Neural-network predictions for materials that may not exist (not first-principles results).

Compound & Symmetry & System & Method & Remark & Result \\
\hline
Ca₂GeS₄ & Pnma, No. 62 & - & ML-r2SCAN and r2SCAN+rVV10 & - & optical dielectric constant 4.31 \\
C₃₂H₃₇BrO₅(010) & P1, No. 1 & - & ML-r²SCAN & - & ionization potential 5.16 eV \\
non-crystalline LaSbSe (atomic ratio La:Sb:Se = 2:27:71) & - & - & ML-r2SCAN+rVV10 & a learned potential made the glass & density (d) 5.03 g/cc \\
amorphous B57Al22Ti21 oxide & - & - & ML-r2SCAN+rVV10 & a learned potential made the glass & Young's modulus 65 GPa \\
BeZn7Se8 & F-43m & Be and Zn on each other's sites, charge: 0 & ML-r²SCAN & - & formation energy of a close antisite pair -0.07 eV \\
Gd₂YTe₂H₅ & I23, No. 197 & - & ML-r²SCAN & - & effective mass (holes) 0.41 mₑ \\
Ba₂BiSbO₆(112̄0) (R3̄)/AlF₃(101̄4) (R3̄c) junction & - & - & ML-r2SCAN+rVV10 with HSE06 band edges & - & band offset VBM(Ba₂BiSbO₆) − VBM(AlF₃) 4.93 eV \\
4H-SiC covered by a-Ta₀.₇Dy₀.₃O₂.₂ & - & - & ML-r2SCAN with hybrid band edges & a learned potential made the glass; this method failed a lab check; 4f levels left out & electron injection barrier 0.32 eV \\